Approximate values from a learned model for real and hypothetical materials.

Calculations on PtYSi2 (space group Cmcm, #63) with ML-r²SCAN yield a total magnetic moment per atom of 0.000 μB per atom.
Calculations on AuZnPS4 (space group I-4, #82) with ML-r2SCAN+rVV10 yield a total magnetic moment per atom of 0.000 μB per atom.
Calculations on Ga9Sn3Ir2Ru6 (space group I-42m) with ML-r²SCAN yield a total magnetic moment per atom of 0.000 μB per atom.
Calculations on MnCo2SiC (space group R-3m) with ML-r²SCAN yield a total magnetic moment per atom of 0.000 μB per atom.
Calculations on Sn2Zn2TiY2O11 (space group C2/c, #15) with ML-r²SCAN yield a total magnetic moment per atom of 0.000 μB per atom.
With ML-r²SCAN, we obtain for Nb4CoAl3 (space group Pmm2) a total magnetic moment per atom of 0.000 μB per atom.
Calculations on Al2Ga2Hg (space group R-3m, #166) with ML-r2SCAN+rVV10 yield a total magnetic moment per atom of 0.000 μB per atom.
With ML-r²SCAN, we obtain for Fe5C12N12Te2Cl3 (space group P1) a total magnetic moment per atom of 0.043 μB per atom.